ML-r2SCAN predicts that In3Bi/Al2O3 (remark: a learned potential made the glass; this method failed a lab check) has an effective workfunction Φ_eff of 4.00 eV.